Learned estimates of DFT results for possibly hypothetical materials (not calculations).

ML-DFT (r2SCAN) run on La₃Zn₈Al₃ (space group Immm) finished: Drude plasma energy ħΩ_p = 3.32 eV